Calculated results with some random noise added

Compound & Space group & System & Functional & Remark & Result \\
\hline
α-quartz SiO2 & P3221 & F on O's site next to interstitial F & approximate HSE06 & F_i(+1) can rearrange into a lower defect; F_i can rearrange into a lower defect & E$_{bind}$ for p-type limit, E$_{F}$ = E$_{v}$ (> 0 is attractive) 0.55 eV \\
monoclinic gallium sesquioxide & - & C–C defect pair ($\mathrm{C_{O}}$–$\mathrm{C_{O}}$) & approximate HSE06 & - & E$_{bind}$ for ($\mathrm{C_{O}}$–$\mathrm{C_{O}}$)$^{-1}$ from $\mathrm{C_{O}}^{-1}$ + $\mathrm{C_{O}}^{0}$ (> 0 is attractive) 3 eV \\